Properties predicted by machine learning

Calculations on the silver antimonate/lanthanum gallate heterojunction (substrate: PrScO<sub>3</sub>(001)) with an ML model of a dielectric-dependent hybrid + spin-orbit coupling (remark: this method failed a lab check) yield an electron barrier from the first layer into the second of 3.68 eV.
With ML-PBE0, we obtain for MgBrF<sub>3</sub> (space group P-6m2) a static permittivity of 6.6.
Calculations on Au3Zn on Ge(001) with ML-r2SCAN meta-GGA yield an interface energy of 0.57 J/m².
Calculations on AlP2O6NH3F (space group P3) with ML-r2SCAN meta-GGA yield an energy of formation of -2.10 eV/atom.
Calculations on titanium cobalt antimonide (100) on top of cobalt(II) oxide (100) with ML-r²SCAN+rVV10 (remark: this method failed a lab check) yield a work of separation of 1.96 J/m².
With ML-r2SCAN meta-GGA, we obtain for the (10-12) surface of BaAgSb (space group P63/mmc) an ionization energy of 3.40 eV.
Calculations on Rb<sub>2</sub>KZrOF<sub>5</sub> (space group I4mm) with ML-r2SCAN meta-GGA yield an electronic permittivity by r2SCAN of 2.18.
With ML-HSE06 hybrid DFT, we obtain for Zr<sub>3</sub>ScGa<sub>3</sub>Co<sub>3</sub>Pt<sub>3</sub> (space group P1) a predicted band gap of 0.00 eV.
With ML-r2SCAN meta-GGA, we obtain for NiRhAs<sub>6</sub>(121) (space group Pmmn) a work function of 4.91 eV.
Calculations on MgGa<sub>2</sub>SiAs<sub>4</sub> (space group P222<sub>1</sub>) with ML-r²SCAN+rVV10 (remark: without LO-TO splitting) yield a top optical phonon of 396 cm-1.
Calculations on Tl2CaFeF6 (space group Fm-3m) with ML-r²SCAN+U yield a hole mass of 31.9 m_e.
With ML-r2SCAN meta-GGA, we obtain for Rb3PS4 (space group P-421c) a static permittivity of 6.6.
With ML-r²SCAN+rVV10, we obtain for a-(SnO2)0.497(MgO)0.373(In2O3)0.13 (remark: a learned potential made the glass) a Young's modulus of 124 GPa.
Calculations on InGaSnO<sub>5</sub> (space group Cc) with ML-r²SCAN+rVV10 yield an energy of formation of -1.94 eV/atom.
Calculations on amorphous germanium-silicon-selenium (15 at.% Ge, 10 at.% Si and 75 at.% Se) with ML-r²SCAN+D3 (remark: a learned potential made the glass) yield a formation energy of -0.19 eV/atom.
Calculations on c-BN(110) covered by LaGa<sub>2</sub> with ML-r2SCAN meta-GGA yield an interface energy of 3.16 J/m².
With ML-r2SCAN meta-GGA, we obtain for HfSb/hafnium oxide (remark: a learned potential made the glass; this method failed a lab check) an effective work function of 3.68 eV.
Calculations on Mn<sub>3</sub>Zn<sub>4</sub>FeSe<sub>8</sub> (space group C2/c) with ML-r2SCAN meta-GGA yield a mean lattice thermal conductivity with one isotope of each element at 300 K by the Boltzmann equation in r2SCAN of 5.1 W/(m K).
With ML-r2SCAN meta-GGA, we obtain for Sn<sub>2</sub>C (space group I4<sub>1</sub>/amd) a predicted band gap of 0.00 eV.
With ML-r²SCAN+rVV10, we obtain for Mg3SbP (space group P63cm) a predicted band gap of 1.34 eV.
Calculations on Na<sub>2</sub>LuVZnIO<sub>9</sub> (space group P-1) with ML-r2SCAN meta-GGA yield a hole mass of 12.4 m_e.
Calculations on C<sub>12</sub>H<sub>6</sub>Br<sub>2</sub>Cu<sub>2</sub>InN<sub>8</sub>(100) (space group C2/c) (from the bulk band edges) with ML-r²SCAN+rVV10 yield an ionization energy of 5.75 eV.
Calculations on Be<sub>5</sub>SiC<sub>2</sub>N<sub>2</sub> (space group Pmmn) with ML-r2SCAN meta-GGA yield a shear modulus of 199 GPa.
Calculations on the Ta<sub>0.8</sub>Ge<sub>0.2</sub>O<sub>2.4</sub>–indium arsenide interface with ML-r²SCAN with hybrid band edges (remark: a learned potential made the glass; this method failed a lab check) yield an electron barrier of 2.69 eV.